Output of a DFT surrogate for real and hypothetical materials.

Q: What does ML-r2SCAN+rVV10 give for a 1T'-MoTe₂(001)/trigonal GST(0001) stack (remark: this method failed a lab check)?
A: The work of separation (WoS) is 0.30 J/m^2.

Q: What does ML-r2SCAN give for Li and Mn on each other's sites in LiMn3 in Cmce (charge: 0)?
A: The total energy change on exchanging the positions of two nearby atoms is 0.03 eV.

Task: estimate the ML-r2SCAN result for a neutral Al monovacancy (VAl) in Ca₂Hf₄Al₃Sb₃Os₁₂ in Pccm, orthorhombic (in the aluminum-rich limit).
Answer: E_f 3.77 eV

Task: estimate the ML-r2SCAN result for a V₂MoWO₁₁(010) slab in Pmn2₁, orthorhombic (from the bulk band edges).
Answer: ionisation energy 8.22 eV

Q: What does ML-r2SCAN give for BaLa₂ in I4₁/amd, tetragonal?
A: The modulus of rigidity is 9.7 GPa.

Q: What does ML-r2SCAN+rVV10 give for Al-Si-Mg-O glass (cation ratio Al:Si:Mg = 72:14:14) (remark: a learned potential made the glass)?
A: The E is 136 GPa.

Task: estimate the ML-BEEF-vdW, on RPBE's structures result for a Ti₆In₂N(111) slab in P4/mmm, tetragonal.
Answer: BEEF-vdW oxygen adsorption energy E_ads -3.21 eV

Task: estimate the ML-r2SCAN result for Ba₆Au₅Ge in Cmmm, orthorhombic.
Answer: formation enthalpy -0.72 eV per atom